Machine-learning estimates, not calculations

Within ML-predicted r²SCAN+rVV10, Cmcm YSi(010) on P-3m1 La2O3(01-11) (remark: this method failed a lab check: work of separation) is found to have a separation work of 1.3 J/m².
Within ML-predicted r²SCAN+rVV10, an Ir(111)/Ti-terminated Ti2GaC(0001) stack (remark: this method has passed no lab check, and failed one on pairs that react) is found to have an ideal work of separation (W_sep) of 6.2 J/m².
Pb(111) on MgO(001) (rock salt structure) was studied in ML-predicted r²SCAN+rVV10 (remark: this method failed a lab check: a work of adhesion's change between two substrates), where its ideal work of separation (W_sep) equals 0.4 J/m².
Within ML-predicted r²SCAN+rVV10, PtSn2(110) (Fm-3m) on a TiN(100) (Fm-3m) substrate is found to have a separation work of 1 J/m².
Within ML-predicted r²SCAN+rVV10, Fm-3m TbTe(100) on F-43m CdS(100) (remark: this method failed a lab check: work of separation) is found to have a separation work of 1.1 J/m².
P6222 NbGe2(10-11) on R-3m Sb(0001) was studied in ML-predicted r²SCAN+rVV10, where its separation work equals 1.1 J/m².
Within ML-predicted r²SCAN+rVV10, LaYO3(100) (Pnma) on a SiSe2(010) (Ibam) substrate is found to have a separation work of 0.4 J/m².
a Pb(111)/CaWO4(001) stack was studied in ML-predicted r²SCAN+rVV10 (remark: this method failed a lab check: a work of adhesion's change between two substrates), where its ideal work of separation (W_sep) equals 0.3 J/m².
Within ML-predicted r²SCAN+rVV10, W(110) (Im-3m) on a KCl(100) (Fm-3m) substrate (remark: this method failed a lab check: work of separation) is found to have a separation work of 0.3 J/m².
Ag3Sn(001) (Pmmn) on a Ni5Ge3(100) (C2) substrate was studied in ML-predicted r²SCAN+rVV10, where its separation work equals 2.3 J/m².
Within ML-predicted r²SCAN+rVV10, Fm-3m HoS(100) on I41/amd YSi2(103) is found to have a separation work of 1.2 J/m².
Within ML-predicted r²SCAN+rVV10, Pd2B(110) (Pnnm) on a Nb2AlC(0001) (P63/mmc) substrate is found to have a separation work of 3.9 J/m².
CoSn2(110) (I4/mcm) on a ScS(100) (Fm-3m) substrate was studied in ML-predicted r²SCAN+rVV10, where its separation work equals 1.1 J/m².
Within ML-predicted r²SCAN+rVV10, W(110) (Pm-3n) on a HfC(100) (Fm-3m) substrate is found to have a separation work of 3.6 J/m².
Within ML-predicted r²SCAN+rVV10, Fm-3m Pd(111) on Cmcm TaB(010) is found to have a separation work of 5.5 J/m².
HfIr3(110) (Pm-3m) on a Ta2C(01-11) (P-3m1) substrate was studied in ML-predicted r²SCAN+rVV10, where its separation work equals 5.6 J/m².
P-6m2 ZrTe(10-11) on Fm-3m Cu(110) was studied in ML-predicted r²SCAN+rVV10, where its separation work equals 2.8 J/m².
Pm-3m ThRh3(111) on Fm-3m LaH2(111) was studied in ML-predicted r²SCAN+rVV10, where its separation work equals 2.6 J/m².
Within ML-predicted r²SCAN+rVV10, Ti3AlC2(0001) (P63/mmc) on a Nb3Pt(100) (Pm-3n) substrate is found to have a separation work of 4.6 J/m².
Within ML-predicted r²SCAN+rVV10, In(001) (I4/mmm) on a TiSi2(010) (Fddd) substrate is found to have a separation work of 1.6 J/m².
Within ML-predicted r²SCAN+rVV10, La(0001) (P63/mmc) on a Co2MnGa(110) (Fm-3m) substrate is found to have a separation work of 3 J/m².
Within ML-predicted r²SCAN+rVV10, Fm-3m YH2(111) on P6/mmm NbB2(10-11) is found to have a separation work of 2 J/m².
LiCl(100) (Fm-3m) on an AlAs(100) (F-43m) substrate was studied in ML-predicted r²SCAN+rVV10, where its separation work equals 0.3 J/m².
ThN(110) (Fm-3m) on a NiSb(10-11) (P63/mmc) substrate was studied in ML-predicted r²SCAN+rVV10, where its separation work equals 2.7 J/m².